These calculated values have been blurred a little, so none is exact

Hf incorporated on the Si sublattice next to Al incorporated on the Si sublattice in alpha-quartz silicon dioxide in P3₂21, no. 154 was studied in approximate HSE06 (remark: the host may rearrange around Al_Si–Hf_Si(+1)), where its donor level (1+/0) above Ev equals -0.35 eV.
N incorporated on the O sublattice next to Al incorporated on the Si sublattice in hafnon (hafnium orthosilicate) was studied in approximate HSE06, where its pair binding energy (neutral defects, energy cost of separating the pair) equals 1.44 eV.